Learned estimates of DFT results for materials that may not exist (not simulated directly).

[ML-r2SCAN+rVV10 with HSE06 band edges] CdTe (cadmium(II) telluride) [F-43m], N-for-Te substitution, in the growth that favours it most (remark: further charges may be stable): ΔH_f (E_F = E_VBM + E_g/2) = 2.89 eV
[ML-r2SCAN] SrC4O4 (strontium squarate) [I4/mcm]: high-frequency dielectric constant = 3.12
[ML-r2SCAN+rVV10] Pn-3m Cu2O(110) on Fd-3m Lu2Ti2O7(100) (remark: this method failed a lab check): work of separation (WoS) = 1.39 J/m2
[ML-r2SCAN] GeTe6O13(3-1-21) [R-3]: ionisation energy = 6.05 eV
[ML-r2SCAN+rVV10 with HSE06 band edges] Ho(10-10) (P63/mmc)/SnO2(100) (P42/mnm) (remark: this method failed a lab check; 4f levels left out): Schottky barrier to the conduction band = -0.66 eV
[ML-r2SCAN] non-crystalline GePSe (atomic ratio Ge:P:Se = 15:38:47) (remark: a learned potential made the glass): static dielectric constant = 9.8
[ML-HSE06] LiTbGeO4 [P21/c] (remark: without LO-TO splitting): ω_max(Γ) = 845 cm-1
[ML-r2SCAN+rVV10] Cs7K4GeH13 [C2/m]: electron effective mass = 0.73 m0
[ML-r2SCAN] Ca8InSnIr2 [Pmmm]: incompressibility = 38.8 GPa
[ML-r2SCAN+rVV10 with HSE06 band edges] CrB4(001) (Pnnm)/ZnSe(110) (F-43m) (remark: this method failed a lab check): Schottky barrier to the conduction band = 0.66 eV
[ML-r2SCAN+rVV10] Rb2ZnAsH [P21/m]: m_h* = 1.61 m0
[ML-r2SCAN+rVV10] non-crystalline Zr23.7Ca14.5O61.8 (remark: a learned potential made the glass): material density = 4.56 g/cc
[ML-r2SCAN] AgSbS2O2 [R-3m]: incompressibility = 64 GPa
[ML-r2SCAN+rVV10] Pd(001)/TaN(10−10) (tungsten carbide type) interface (remark: this method failed a lab check): interfacial cleavage energy = 2.65 J/m2
[ML-HSE06 + SOC] InAs0.875Sb0.125/In0.4375Ga0.5625Sb on GaSb(001) (remark: this method failed a lab check): CBO (In0.4375Ga0.5625Sb relative to InAs0.875Sb0.125) = 0.78 eV
[ML-r2SCAN] NbVMnH [C2/m], (010) surface: surface energy γ = 2.10 J/m2
[ML-HSE06] LiZnP (lithium zinc phosphide) [P4/nmm], Zn-on-Li antisite defect (remark: further charges may be stable): (+/0) level relative to the valence band maximum = 1.49 eV
[ML-r2SCAN+D3] non-crystalline SiAsTeSe (atomic ratio Si:As:Te:Se = 22:18:43:17) (remark: a learned potential made the glass): ΔE_form = -0.04 eV atom⁻¹
[ML-HSEsol] La4Pd2ThTe8 [P21]: predicted energy band gap = 1.18 eV
[ML-r2SCAN] MoRuP6 [C2/m]: free-carrier plasma frequency = 0.99 eV
[ML-r2SCAN] Br solute in Pt at 700 K: Gibbs energy of GB segregation = -0.96 eV
[ML-r2SCANh] NaCaTiPO6 [Pc]: high-frequency dielectric constant = 4.11
[ML-r2SCAN] ZrNbRh6 [P63/mmc], neutral Rh vacancy, Rh-rich: formation enthalpy = 2.47 eV
[ML-r2SCAN+rVV10 with HSE06 band edges] La(001)/BaO-terminated cubic perovskite-type BaSnO3(001) interface: Schottky barrier to the conduction band = -0.74 eV